Machine-learning estimates, not calculations

[ML-r²SCAN+rVV10] film of TaRu(101) [P4/mmm] on Ta(111) [Im-3m]: interfacial work of separation = 4.4 J/m2
[ML-r²SCAN+rVV10] I4/mmm Y2BiO2(101) on Pnma PtGe(011): interfacial work of separation = 1.3 J/m2
[ML-r²SCAN+rVV10] film of LiO(10-10) [P6₃/mmc] on CaPtO₃(010) [Cmcm]: interfacial work of separation = 2.2 J/m2
[ML-r²SCAN+rVV10] film of KH(110) [Fm-3m] on BaSnO₃(110) [Pm-3m]: interfacial work of separation = 1.1 J/m2